Estimates, from a fitted model

# ML-estimated out-of-plane lattice constant [Å]
P42/nmc Cd0.09Zr0.91O2 = 8.5
P63/mmc LaMg3As3 = 14.6
P4/nmm Dy3Fe29Si4B10 = 5.7
P3121 EuS2O9F = 9.2
P-4m2 Hf2InCl3 = 12.0
P-31m K1.6Rb0.4HfF6 = 6.0
P42/mnm Hf2Ir2Ga = 4.74
I4/mmm NdMn1.6Co0.4Si2 = 11.5
P-3m1 Cs3ScV2O8 = 7.8
P4/nmm SmTiSi = 7.9
P3m1 SrSbZn2N = 7.1
P4/mmm Pt5CuSi = 7.2
P4/nmm EuTl0.475Ag0.475TeF = 12.3
I4/mcm Ni5Sb3 = 6.3
I4/mmm Tl2Sr2CuO6 = 19.1
P63/mmc DyLa2Cu9 = 8.9
P63 Gd3InMgS7 = 6.9
R3 YMn2TaO6 = 14.7
I4/mmm BaNi2As1.86P0.14 = 12.8
P-421c PdO8N4I4 = 6.7
R-3c Rb2Re2S5 = 10.7
P63 Ba4Sn3S9Cl2 = 10.5
R3m Ta0.21Nb0.79S2 = 19.8
P-3m1 CuSb2Rh = 5.4
I4/mmm Yb2Sr3I2O5 = 17.2
P6/mmm CoMn6Ge6 = 6.8
R-3m ScAgS2 = 14.0
R3c In2H6Se3O12 = 11.5
P63/mmc Ba3LiTa2O9 = 11.1
P42/mnm Ba3Hf2S7 = 17.8
P6/mmm Dy1.6Sr0.4Ni0.87Si2.95 = 6.0
I-42m Zn13Si6Sn8P22 = 12.2